ML-r2SCAN meta-GGA predicts that Hf3B3N [R-3m] has an incompressibility of 240 GPa.